Estimated by a model fitted to DFT

InGaZnO4 [P2/m], Mg on Zn's site next to Mn on Ga's site, an ordered alloy | ML-DFT-HSE06 | complex binding energy (positive means attraction) for p-type limit, E$_{F}$ = E$_{v}$: 0.03 eV
wurtzite zinc(II) oxide, pair made of zinc-site gallium and zinc-site niobium (GaZn–NbZn) | surrogate DFT-HSE06 | complex binding energy (positive means attraction) for $\mathrm{Ga_{Zn}}^{1+}$ + $\mathrm{Nb_{Zn}}^{1+}$ → ($\mathrm{Ga_{Zn}}$-$\mathrm{Nb_{Zn}}$)$^{2+}$: -0.46 eV
rutile GeO2 [P42/mnm], Sn on Ge's site next to a vacancy of Ge | ML-predicted DFT-HSE06 | complex binding energy (positive means attraction) for $\mathrm{Sn_{Ge}}^{0}$ + $\mathrm{v_{Ge}}^{0}$ + h⁺ → ($\mathrm{Sn_{Ge}}$-$\mathrm{v_{Ge}}$)$^{1+}$: 0.67 eV
α-germanium, pair made of carbon on a lattice site and tellurium on a lattice site (CGe–TeGe) | ML-predicted DFT-HSE06 | complex binding energy (positive means attraction) for n-type limit, E$_{F}$ = E$_{c}$: 0.42 eV
β-Si3N4 [P63/m], Sn on Si's site next to interstitial Be | ML-DFT-HSE06 | complex binding energy (positive means attraction) for $\mathrm{Sn_{Si}}^{2-}$ + $\mathrm{Be_{i}}^{0}$ → ($\mathrm{Sn_{Si}}$-$\mathrm{Be_{i}}$)$^{2-}$: 1.01 eV
beta-gallium(III) oxide [C2/m], pair made of oxygen-site nitrogen and an interstitial carbon atom ($\mathrm{N_{O}}$–$\mathrm{C_{i}}$) | estimated DFT-HSE06 | complex binding energy (positive means attraction) for $\mathrm{N_{O}}^{1-}$ + $\mathrm{C_{i}}^{0}$ → ($\mathrm{N_{O}}$-$\mathrm{C_{i}}$)$^{1-}$: 0.66 eV
ZB gallium(III) arsenide, pair made of gallium-site calcium and a missing arsenic atom (CaGa–VAs) | ML-DFT-HSE06 | complex binding energy (positive means attraction) for $\mathrm{Ca_{Ga}}^{1-}$ + $\mathrm{v_{As}}^{3+}$ → ($\mathrm{Ca_{Ga}}$-$\mathrm{v_{As}}$)$^{2+}$: 1.53 eV
3C-SiC [F-43m], O on C's site next to S on C's site | surrogate DFT-HSE06 | complex binding energy (positive means attraction) for p-type limit, E$_{F}$ = E$_{v}$: -1.75 eV
diamond cubic silicon [Fd-3m], pair made of an interstitial fluorine atom and interstitial silicon ($\mathrm{F_{i}}$–$\mathrm{Si_{i}}$) | ML-DFT-HSE06 | complex binding energy (positive means attraction) for neutral defects: 2.1 eV
baddeleyite (zirconium dioxide), pair made of zirconium-site yttrium and interstitial oxygen ($\mathrm{Y_{Zr}}$–$\mathrm{O_{i}}$) | estimated DFT-HSE06 | complex binding energy (positive means attraction) for neutral defects: 1.01 eV
2H-tungsten diselenide, pair made of tungsten-site silicon and tungsten-site strontium (SiW–SrW) | ML-DFT-HSE06 | complex binding energy (positive means attraction) for neutral defects: 1.19 eV
wurtzite GaN [P63mc], Mo on Ga's site next to interstitial N | surrogate DFT-HSE06 | complex binding energy (positive means attraction) for $\mathrm{Mo_{Ga}}^{1+}$ + $\mathrm{N_{i}}^{0}$ → ($\mathrm{Mo_{Ga}}$-$\mathrm{N_{i}}$)$^{1+}$: 1.61 eV
θ-Al2O3 [C2/m], vacancy of Al next to interstitial Be | ML-estimated DFT-HSE06 | complex binding energy (positive means attraction) for $\mathrm{v_{Al}}^{2-}$ + $\mathrm{Be_{i}}^{2+}$ → ($\mathrm{v_{Al}}$-$\mathrm{Be_{i}}$)$^{0}$: 4.34 eV
HZO [Pc], pair made of zirconium-site iron and hafnium-site scandium (FeZr–ScHf), long-range-ordered alloy | estimated DFT-HSE06 | complex binding energy (positive means attraction) for $\mathrm{Fe_{Zr}}^{1+}$ + $\mathrm{Sc_{Hf}}^{0}$ → ($\mathrm{Fe_{Zr}}$-$\mathrm{Sc_{Hf}}$)$^{1+}$: 0.34 eV
rutile stannic oxide [P4$_{2}$/mnm], pair made of tin-site sodium and oxygen-site phosphorus (NaSn–PO) | ML-DFT-HSE06 | complex binding energy (positive means attraction) for $\mathrm{Na_{Sn}}^{0}$ + $\mathrm{P_{O}}^{5+}$ → ($\mathrm{Na_{Sn}}$-$\mathrm{P_{O}}$)$^{5+}$: 5.97 eV
bixbyite indium(III) oxide [Ia-3], pair made of a missing oxygen atom and an interstitial chromium atom ($\mathrm{v_{O}}$–$\mathrm{Cr_{i}}$) | surrogate DFT-HSE06 | complex binding energy (positive means attraction) for $\mathrm{v_{O}}^{1+}$ + $\mathrm{Cr_{i}}^{1+}$ → ($\mathrm{v_{O}}$-$\mathrm{Cr_{i}}$)$^{2+}$: 0.69 eV
m-hafnia, pair made of hafnium-site strontium and oxygen-site tellurium (SrHf–TeO) | ML-estimated DFT-HSE06 | complex binding energy (positive means attraction) for neutral defects: 3.52 eV
alpha-quartz silicon dioxide [P3$_{2}$21], pair made of silicon-site arsenic and silicon-site boron (AsSi–BSi) | surrogate DFT-HSE06 | complex binding energy (positive means attraction) for $\mathrm{As_{Si}}^{1+}$ + $\mathrm{B_{Si}}^{1-}$ → ($\mathrm{As_{Si}}$-$\mathrm{B_{Si}}$)$^{0}$: 1.44 eV
rhombohedral LAO, pair made of an interstitial hydrogen atom and an interstitial nitrogen atom ($\mathrm{H_{i}}$–$\mathrm{N_{i}}$) | ML-predicted DFT-HSE06 | complex binding energy (positive means attraction) for $\mathrm{H_{i}}^{1+}$ + $\mathrm{N_{i}}^{1+}$ → ($\mathrm{H_{i}}$-$\mathrm{N_{i}}$)$^{2+}$: 0.47 eV
cubic boron arsenide, pair made of boron-site silver and boron-site silver (AgB–AgB) | estimated DFT-HSE06 | complex binding energy (positive means attraction) for $\mathrm{Ag_{B}}^{0}$ + $\mathrm{Ag_{B}}^{0}$ → ($\mathrm{Ag_{B}}$-$\mathrm{Ag_{B}}$)$^{0}$: 0.74 eV